Calculated results with some random noise added

monoclinic HfO2 (P21/c), N_O substitution paired with interstitial fluorine
functional: approximate HSE06
remark: N_O–F_i(0) can rearrange into a lower defect; N_O–F_i can rearrange into a lower defect
position of the 0/-2 level above the VBM: 2.08 eV